crystal	symmetry	case	theory	remark	result
PdP$_{2}$ (palladium diphosphide)	C2/c	H at an interstitial site, at the allowed chemical potentials that minimize its formation energy	ML-r2SCAN with HSE06 band edges	further charges may be stable	formation energy with Fermi level in mid gap 1.30 eV
Zn$_{4}$Mg$_{5}$Ca$_{2}$	Cm	-	ML-r2SCAN meta-GGA	-	shear modulus 21.0 GPa
HgV6Te6	C2/m	-	ML-r2SCAN+rVV10	-	bulk modulus 36.8 GPa
a-Ge$_{20}$Sb$_{9}$Se$_{63}$Si$_{8}$	-	-	an ML model of a learned potential	-	density 4.14 g/cm³